Approximate values from a learned model

Calculations on a (111)-oriented surface of Ti-Fe-Cu compound TiFeCu2 (Fm-3m, cubic) with ML-DFT (r2SCAN) yield a work function Φ of 4.0 eV. With ML-r²SCAN+rVV10, we obtain for glassy indium tin yttrium zinc oxide (In0.48Sn0.3Y0.16Zn0.06O1.62) (remark: a learned potential made the glass) a Young's modulus of 114 GPa. Calculations on BiCd2SbO6 (P21) with ML-DFT (r2SCAN) yield an ε_inf of 5.1. With ML-DFT (r2SCAN), we obtain for a dilute Te impurity in zirconium (P63/mmc, hexagonal) an enthalpy of dissolution of the solute from its elemental form of -1.1 eV. With ML-r²SCAN+rVV10, we obtain for P63/mmc YCuO2(10-10) on Fm-3m AgCl(100), fit 2 (remark: this method failed a lab check) a work of separation (WoS) of 0.7 J/m2. With ML-r²SCAN+rVV10, we obtain for KMgH3(100) deposited on tetragonal ZrO2(001) (remark: this method failed a lab check) a work of separation (WoS) of 0.8 J/m2. Calculations on a neutral Ge vacancy in AgGaGeS4 (I-43m) (Ge-rich) with ML-DFT (r2SCAN) yield a defect formation energy of 3.6 eV. With ML-DFT (r2SCAN), we obtain for the Co-Pd-Pt-Pb compound CoPd7PtPb (R-3m, rhombohedral) a plasma frequency ω_p of 3.8 eV. Calculations on a dilute Hf impurity in palladium (P6/mmm, hexagonal) with ML-DFT (r2SCAN) yield an enthalpy of dissolution of the solute from its elemental form of -3.7 eV. With ML-r²SCAN with HSE06 band edges, we obtain for a MgCu2 contact on AlGaN2(0001) (remark: this method failed a lab check) an E_c − E_F at the interface of 2.1 eV. Calculations on the potassium vacancy (VK) in potassium iridium telluride KIrTe2 (R-3m, rhombohedral) with ML-DD-RSH-CAM (remark: further charges may be stable) yield a (+1/0) level relative to the valence band maximum of 0.0 eV. With ML-DFT (r2SCAN), we obtain for a (111)-oriented surface of Mg-Ag-Al compound MgAg3Al (Cmcm, orthorhombic) a surface energy of 1.0 J/m2. Calculations on TiPt3 on Si(111) with ML-r²SCAN with HSE06 band edges (remark: this method failed a lab check) yield an E_c − E_F at the interface of 0.7 eV. Calculations on SrTiO3 (Amm2) with ML-hybrid DFT (HSE06) yield an ε_inf of 4.8. Calculations on a lanthanum scandate(111) slab (C2/c, monoclinic) (from the bulk band edges) with ML-DFT (r2SCAN) yield an ionization potential of 6.0 eV. Calculations on nickel sulfate (Pnma, orthorhombic) with ML-HSE06, on the structure from r²SCAN+U yield an ε_inf of 3.0.